# Predictions of a model fitted to DFT for real and hypothetical materials (not first-principles results)

When the (3 1 0) surface of Ba2HfTcO6 in Fm-3m, cubic (from the bulk band edges) is calculated with ML-HSE06, the ionization potential is 4.6 eV. We ran ML-HSE06 on the (1 0 0) surface of C7H9Cl4Pb2BrO in P-1, triclinic (from the bulk band edges) and found that its ionization potential is 7.3 eV. When the (20-1) surface of K2WCl6 in C2/m (from the bulk band edges) is calculated with ML-r2SCAN+U+rVV10, the ionization potential is 6.1 eV. When the (1 0 -2) surface of C14H20RuAgN4O12 in P-1, triclinic (from the bulk band edges) is calculated with ML-r2SCAN+rVV10, the ionization potential is 5.1 eV.